Estimated by a model fitted to DFT

| compound | method | remark | work of separation [J m-2] |
|---|---|---|---|
| Al(001) on NbC(001) (rock salt structure) | estimated r2SCAN+rVV10 | this method has passed no lab check, and failed one on pairs that react | 1.7 |
| AgTcO4(001) grown on K2Se3(010) | estimated r2SCAN+rVV10 | - | 0.6 |
| CaAg(001) grown on Pt2Si(100) | estimated r2SCAN+rVV10 | - | 2.4 |
| P-6m2 WC(10-11) on Pmn21 Cu2ZnSiS4(010) | estimated r2SCAN+rVV10 | this method failed a lab check: work of separation | 1.9 |
| PdCu3(100) grown on IrGe(001) | estimated r2SCAN+rVV10 | - | 2.9 |
| SrBi2Ta2O9(100) grown on Si(110) | estimated r2SCAN+rVV10 | - | 2.3 |
| ZrN(100) grown on Ta3Al2C(100) | estimated r2SCAN+rVV10 | - | 3.5 |
| PtS(101) grown on trigonal GeO2(01-11) | estimated r2SCAN+rVV10 | - | 1.2 |
| Cu2SnTe3(121) grown on WC(11-20) | estimated r2SCAN+rVV10 | - | 2.2 |
| ZrTe(11-20) grown on ZnO(0001)A | estimated r2SCAN+rVV10 | this method failed a lab check: work of separation | 2.8 |
| YNbO4(22-1) grown on CaF2(111) | estimated r2SCAN+rVV10 | - | 1.2 |
| Hf2Ge(112) grown on SiC2N4(111) | estimated r2SCAN+rVV10 | this method failed a lab check: work of separation | 1.8 |
| Im-3m Nb(110) on Fm-3m MgSe(100) | estimated r2SCAN+rVV10 | this method failed a lab check: work of separation | 1.7 |
| Be(0001) on SiO2(001) (α-cristobalite structure) | estimated r2SCAN+rVV10 | this method failed a lab check: a work of adhesion's change between two substrates | 1.8 |
| monoclinic Al2O3(100) grown on ZnSnP2(100) | estimated r2SCAN+rVV10 | - | 0.2 |
| Co2MnSn(100) grown on TiC(100) | estimated r2SCAN+rVV10 | - | 4.6 |
| P63/mmc Ru(0001) on R-3m CdCN2(11-20) | estimated r2SCAN+rVV10 | this method failed a lab check: work of separation | 1.6 |
| TaB(010) grown on Th(110) | estimated r2SCAN+rVV10 | - | 3.7 |
| Cu2SnTe3(010) grown on InN(11-20) | estimated r2SCAN+rVV10 | this method failed a lab check: work of separation | 0.9 |
| Ni(001) on CeO2(110) (fluorite structure) | estimated r2SCAN+rVV10 | this method failed a lab check: a work of adhesion's change between two substrates | 1.9 |
| Nb(100) grown on LiRhO2(10-14) | estimated r2SCAN+rVV10 | this method failed a lab check: work of separation | 3.8 |
| V2AlC(0001) grown on KMnF3(100) | estimated r2SCAN+rVV10 | this method failed a lab check: work of separation | 2.3 |
| Na(110) grown on ZrN(100) | estimated r2SCAN+rVV10 | - | 0.6 |
| Pt2Ge3(100) grown on GaGeTe(0001) | estimated r2SCAN+rVV10 | this method failed a lab check: work of separation | 0.7 |